Estimates, from a fitted model

Columns: ML-estimated thermal conductivity [W/(m K)]; ML-estimated atomic volume Ω [Å³ per atom]
MgSi0.99Ge0.01N2Yb0.02O0.03 (space group Pna21): 18.5 10.71
AlCeOSe2: 1.42 20.9
Cu3NbS3.85Se0.15: 3.62 20.4
monoclinic IrN3O6 (space group C2, monoclinic): 3.28 13.68
KYTe2: 2.20 35.0
BaNaI3: 0.479 40.3
Ba2Ge2Nd2O9: 2.21 15.32
Ag4As3Se4: 0.415 22.7